Estimated by a model fitted to DFT

| formula | theory | remark | work of separation [J/m²] |
|---|---|---|---|
| rock-salt MgO (100) covered by β-Mn-type Mo3Al2C (100) | estimated r²SCAN+rVV10 | this method failed a lab check: work of separation | 1.54 |